These calculated values have been blurred a little, so none is exact

| Compound | Symmetry | Case | Method | Result |
|---|---|---|---|---|
| orthorhombic HfO₂ (hafnia) | Pca2₁ | Ta at the Hf position adjacent to Zr at the Hf position | approximate HSE06 | binding energy (energy released on pairing) for Ta_Hf• + Zr_Hf× → (Ta_Hf-Zr_Hf)• -0.12 eV |
| 4H-silicon carbide | - | Ti at the Si position adjacent to an interstitial O atom | approximate HSE06 | binding energy (energy released on pairing) for neutral pair from neutral constituents 1.25 eV |